Estimates for ideal, clean interfaces

Mo$_3$Te$_4$ (10$\bar{1}$1) [R$\bar{3}$]/Tc (10$\bar{1}$0) [P6$_3$/mmc] by surrogate r²SCAN+rVV10 → work of separation 2.07 J/m²
Pd$_3$Sn (111) [Pm$\bar{3}$m]/BaAg$_5$ (0001) [P6/mmm] by surrogate r²SCAN+rVV10 → work of separation 2.34 J/m²